A fitted model's guesses for possibly hypothetical materials (not simulated directly).

- V2Pd3Se8 in P-3m1: ML-vdW-DF3-opt2 predicted band gap 0.31 eV
- melt-quenched amorphous B0.49Si0.46P0.05O1.78: ML-r2SCAN with HSE06's shift (remark: a learned potential made the glass; this method failed a lab check) predicted Tauc gap 8.15 eV
- amorphous Y33Al28Ga21Ti18 oxide: ML-r2SCAN meta-GGA (remark: a learned potential made the glass) static dielectric constant 15.4
- HfFeRhSn in F-43m: ML-r2SCAN meta-GGA plasma frequency 2.90 eV
- KYZr2Te6 in P-31m, Y vacancy: ML-HSE06 hybrid DFT (remark: further charges may be stable) transition level above valence band (0/-1) 0.17 eV
- ZrTi4Pb2O13 in P1, (01-1) surface plane: ML-r2SCAN meta-GGA ionization potential 6.69 eV
- a-Ta0.8Si0.2O2.4/4H-SiC interface: ML-r2SCAN with hybrid band edges (remark: a learned potential made the glass; this method failed a lab check) electron barrier 0.51 eV
- K5PdO2Br in P4/mmm: ML-HSE06 hybrid DFT predicted band gap 1.71 eV
- SnAs3O7 in C2221: ML-r2SCAN meta-GGA formation energy -1.22 eV/atom
- Ti3Cr3GeSi in Ia-3: ML-r2SCAN, quasi-harmonic to first order mean linear thermal expansion at 300 K by r2SCAN 9.8 10⁻⁶/K
- Li5Sc2Sb2HSe9 in I-4m2: ML-r2SCAN meta-GGA electronic permittivity by r2SCAN 9.5
- KCd5 in P6/mmm, (11-20) surface plane: ML-r2SCAN meta-GGA surface energy 0.47 J/m2